Estimates, from a fitted model

For each compound: ML-estimated formation enthalpy [eV/atom]; ML-estimated volume per atom [Å³]
cerium(IV) germanate (CeGeO4) (P21/c, No. 14): -2.83, 12.77
La5Ni2: -0.23, 29.4
LiCrN2: -0.70, 9.54
Zn3Bi2: -0.02, 25.7
Cd0.91Zn0.09O (Fm-3m, No. 225): -1.37, 12.81
ReH4S4N: -0.27, 16.23
Pr2MgRuO6: -2.87, 12.12
RbHg2Br5Cl2: -0.91, 32.8
YRu2: -0.26, 17.71
InZn2Cu: -0.09, 16.27
Be12OsW: -0.16, 8.96
K3SrB5O10: -2.70, 13.63
NbBa2Se2ClO8: -2.28, 17.39
OsBr3: -0.36, 26.7
Dy2Zr2O7: -3.83, 13.15
CoCu (Fm-3m, No. 225): 0.07, 11.52